| formula | space group | method | remark | result |
|---|---|---|---|---|
| BaScIO6 | P312 | ML-r2SCAN shifted to the HSE06 gap | - | Abbe value 40.7 |
| PdSi2In | No. 225 | ML-r2SCAN | - | ρ0 × λ 10.3 ×10⁻¹⁶ Ω m² |
| TiGaAlMn | No. 216 | ML-r2SCAN | - | predicted E_gap with SO coupling 0.00 eV |
| CsNaTl2O2 | No. 8 | ML-r2SCAN shifted to the HSE06 gap | - | α at 589 nm (direct transitions only) 0.0 per μm |
| Ir6GeAl2 | No. 2 | ML-r2SCAN | - | ρλ along the worst axis 30.4 ×10⁻¹⁶ Ω m² |
| Ni6Pt5Rh | No. 71 | ML-r2SCAN | - | charge-current spin polarization Pj 33 % |
| Bi(OH)2Cl | No. 11 | ML-r2SCAN | - | average phonon frequency ⟨ω⟩ 713 cm-1 |
| Ra3Mg2Sb4 | C2/m | ML-r2SCAN+rVV10 | - | Poisson's ratio σ 0.241 |
| BaCaIrO4 | No. 107 | ML-r2SCAN | - | interband part of Im ε(ω) at a photon energy of 1.25 eV 0.113 |
| W2VAl | No. 123 | ML-r2SCAN | - | optical reflectivity R at 650 nm 56.5 % |
| Ca3(NbO4)2 | No. 15 | ML-r2SCAN | - | cohesive energy per atom with spin-orbit coupling (SOC) 6.40 eV atom⁻¹ |
| Ni9Ag4Ge2Ir9 | No. 12 | ML-r2SCAN | - | cohesive energy per atom with spin-orbit coupling (SOC) 4.90 eV atom⁻¹ |
| SmCr2Au2 | No. 139 | ML-r2SCAN | - | shear sound velocity 1.80 km s⁻¹ |
| ZrRhPt6 | No. 123 | ML-r2SCAN | - | ε′(633 nm) -1.4 |
| Sr2Cu4GeAl3 | No. 115 | ML-r2SCAN | - | interband part of Im ε(ω) at a photon energy of 1.25 eV 28.5 |
| LaCu4Mg4 | No. 87 | ML-r2SCAN | - | interband part of Im ε(ω) at a photon energy of 1.5 eV 22.8 |
| a-Si0.95Al0.05O1.83N0.1 | - | ML-r2SCAN with HSE06's shift | a learned potential made the glass; this method failed a lab check | n at 633 nm 1.500 |
| ZnFeNiRu | No. 47 | ML-r2SCAN | - | imaginary part of the dielectric function at 633 nm 32.7 |
| La2Rh6InB | No. 12 | ML-r2SCAN | - | theoretical density 9.5 g/cm^3 |
| CdCu | R-3m | ML-r2SCAN | - | θ_Debye 245 K |
| LaCu2Si2 | No. 139 | ML-r2SCAN | - | optical reflectivity R at 633 nm 47.6 % |
| AlB2-type YSi2(10-11)/tetragonal Ta3B2(110) stack | - | ML-r2SCAN+rVV10 | - | contact potential difference -0.81 eV |
| LaLu3Se6 | C2 | ML-r2SCAN | - | linear pressure coefficient of Eg -59 meV/GPa |
| La10VP7Se3 | No. 189 | ML-r2SCAN | - | solar absorptance of an opaque sample 66.7 % |